Surrogate-model predictions

the P4mm BaTiO3 (210)/I-42d CdSnAs2 (110) interface was studied in ML-predicted r²SCAN+rVV10, where its work of separation (WoS) equals 0.85 J/m².
Within ML-predicted r²SCAN+rVV10, the I41md TaAs (103)/P21/c BaO2H2 (001) interface (remark: this method failed a lab check: work of separation) is found to have a work of separation (WoS) of 0.65 J/m².
Within ML-predicted r²SCAN+rVV10, the P21/m Ir4Si5 (100)/R-3m BaTiF6 (11-20) interface (remark: this method failed a lab check: work of separation) is found to have a work of separation (WoS) of 0.46 J/m².
the Pm-3m PrMg (110)/C2/c Cu6Sn5 (110) interface was studied in ML-predicted r²SCAN+rVV10, where its work of separation (WoS) equals 2.22 J/m².